{"compound": "AuIn2La6", "space_group": "P-62m", "method": "ML-r2SCAN meta-GGA", "plasma frequency [eV]": 2.12}